Predictions of a model fitted to DFT for materials that may not exist

ML-r²SCAN+rVV10 run on rhombohedral Ba2NF(0001) on cubic CsBr(100) (remark: this method failed a lab check) finished: work per unit area to separate the interface into two free surfaces = 0.46 J m-2
ML-r²SCAN+rVV10 run on tetragonal SrHCl(001) on orthorhombic GeSe(100) (remark: this method failed a lab check) finished: work per unit area to separate the interface into two free surfaces = 0.26 J m-2
ML-r²SCAN+rVV10 run on Fm-3m Al(111) on I41/amd Zr9S2(001), fit 4 (remark: this method failed a lab check) finished: work per unit area to separate the interface into two free surfaces = 3.23 J m-2
ML-r²SCAN+rVV10 run on hexagonal Na3P(10-10) on cubic ZrOS(110) (remark: this method failed a lab check) finished: work per unit area to separate the interface into two free surfaces = 0.91 J m-2
ML-r²SCAN+rVV10 run on rock-salt CdO(100) on cubic Lu2Ti2O7(100) (remark: this method failed a lab check) finished: work per unit area to separate the interface into two free surfaces = 1.09 J m-2
ML-r²SCAN+rVV10 run on ferroelectric orthorhombic HfO2(100) on rock-salt KI(100) (remark: this method failed a lab check) finished: work per unit area to separate the interface into two free surfaces = 0.44 J m-2
ML-r²SCAN+rVV10 run on perovskite Ti3AlC(100) on tetragonal YPO4(100) (remark: this method failed a lab check) finished: work per unit area to separate the interface into two free surfaces = 1.16 J m-2
ML-r²SCAN+rVV10 run on tetragonal HgCdTe2(100) [zincblende (110)] on cubic CdS(110) (remark: this method failed a lab check) finished: work per unit area to separate the interface into two free surfaces = 0.49 J m-2
ML-r²SCAN+rVV10 run on tetragonal Ba2PbO4(110) on cubic BAs(100), coincidence cell 2 (remark: this method failed a lab check) finished: work per unit area to separate the interface into two free surfaces = 2.41 J m-2
ML-r²SCAN+rVV10 run on I23 Bi12GeO20(110) on Fd-3m Ag2MoO4(110) (remark: this method failed a lab check) finished: work per unit area to separate the interface into two free surfaces = 0.84 J m-2
ML-r²SCAN+rVV10 run on P63/mmc Ti(10-11) on P63/mmc InSe(0001) (remark: this method failed a lab check) finished: work per unit area to separate the interface into two free surfaces = 2.39 J m-2
ML-r²SCAN+rVV10 run on fcc Cu(111) on GaO(010) [Pnnm], coincidence cell 2 (remark: this method failed a lab check) finished: work per unit area to separate the interface into two free surfaces = 1.81 J m-2